ML estimates (not simulated directly)

With an ML model of the study of adsorption in HSE06+D4 (starting from r2SCAN's structures), we obtain for the (001) surface plane of tetragonal ZrTi2Nb (space group #123) a H adsorption energy (HSE06+D4) of -1.13 eV.